{"compound": "Y2Sn3", "space_group": "Immm", "method": "ML-r²SCAN", "T_lum (film thickness 10 nm) [%]": 21.4}
{"compound": "Ba1 Ru4 Zn2", "space_group": "#69", "method": "ML-r²SCAN", "T_lum (film thickness 10 nm) [%]": 16.4}
{"compound": "Pd8SnGe2", "space_group": "Immm", "method": "ML-r²SCAN", "T_lum (film thickness 10 nm) [%]": 25.8}
{"compound": "As1 Ni8 Sb2", "space_group": "#12", "method": "ML-r²SCAN", "T_lum (film thickness 10 nm) [%]": 30.1}